Estimated by a model fitted to DFT

compound  theory  remark  W<sub>sep</sub> [J m-2]
Im-3m Mo(100) on C2/c LuNbO4(110)  estimated r2SCAN+rVV10  this method failed a lab check: work of separation  1.61
P4/mmm MnPt(101) on Pm-3m LuPd(110)  estimated r2SCAN+rVV10  -  3.03
ScPO<sub>4</sub>(100)/Os(0001) interface  estimated r2SCAN+rVV10  this method failed a lab check: a work of adhesion's change between two substrates  0.72
Pmmn Cu3Ge(100) on P-3m1 SiTe2(0001)  estimated r2SCAN+rVV10  -  0.86
half-Heusler LiZnN(100) grown on tetragonal LiOH(001)  estimated r2SCAN+rVV10  -  0.58
cubic Cu<sub>3</sub>Au(100) grown on tetragonal Cr<sub>5</sub>B<sub>3</sub>(001)  estimated r2SCAN+rVV10  -  4.54
orthorhombic CaAg(001) grown on orthorhombic Co<sub>2</sub>Si(100)  estimated r2SCAN+rVV10  -  2.61
TiAl-terminated Ti<sub>3</sub>AlC(001)/Sn(100) interface  estimated r2SCAN+rVV10  this method has passed no lab check, and failed one on pairs that react  2.12
Fm-3m PbSe(100) on I4/mcm TlInTe2(211)  estimated r2SCAN+rVV10  -  0.42
Pnma SnSe(100) on Immm LiC(011)  estimated r2SCAN+rVV10  -  0.39
fcc Pb(111) grown on orthorhombic ScGe<sub>2</sub>(010)  estimated r2SCAN+rVV10  -  1.35
Ni(001) on Ta3N5(011) (pseudobrookite structure)  estimated r2SCAN+rVV10  this method failed its lab check  2.39
R-3m Y2C(0001) on I41/amd GdVO4(100)  estimated r2SCAN+rVV10  this method failed a lab check: work of separation  2.41
cubic CoO(100) grown on monoclinic BaBiO<sub>3</sub>(010)  estimated r2SCAN+rVV10  -  1.2
tetragonal Pt<sub>3</sub>Ge(211) grown on β′-TaRu(101)  estimated r2SCAN+rVV10  -  4.61
LiNbO<sub>3</sub>(11−20)/K(110) interface  estimated r2SCAN+rVV10  this method failed a lab check: a work of adhesion's change between two substrates  0.91
bcc Ra(110) grown on α-V<sub>3</sub>S(110)  estimated r2SCAN+rVV10  -  1.34
hexagonal Nb<sub>3</sub>S<sub>4</sub>(10-10) grown on rhombohedral AgScO<sub>2</sub>(01-12)  estimated r2SCAN+rVV10  this method failed a lab check: work of separation  1.31
Fd-3m LaPt2(100) on Fm-3m Rh(111)  estimated r2SCAN+rVV10  -  3.38
orthorhombic Bi<sub>2</sub>S<sub>3</sub>(100) grown on β-PbF<sub>2</sub>(111)  estimated r2SCAN+rVV10  -  0.35
Pm-3m YbPd(110) on I-42d AgInSe2(110)  estimated r2SCAN+rVV10  this method failed a lab check: work of separation  1.71
Pm-3m ErMg(111) on P63/mmc Sm(0001)  estimated r2SCAN+rVV10  -  2.04
orthorhombic Ag<sub>2</sub>GeO<sub>3</sub>(001) grown on tetragonal CaO<sub>2</sub>(001)  estimated r2SCAN+rVV10  -  0.84
γ′-Cu<sub>3</sub>Al(100) grown on rhombohedral IrF<sub>3</sub>(10-14)  estimated r2SCAN+rVV10  this method failed a lab check: work of separation  2.88